Approximate values from a learned model for known or invented materials (not calculations).

V2W [Cmme], (001) surface | ML-DFT (r2SCAN) | surface energy: 2.95 J/m²